Surrogate-model predictions

alpha-Al2O3 in R-3c, #167, aluminum-site antimony paired with aluminum-site tantalum by estimated HSE06 hybrid DFT (remark: shallow levels aren't counted) => Ec − ε(2+/+) 3.53 eV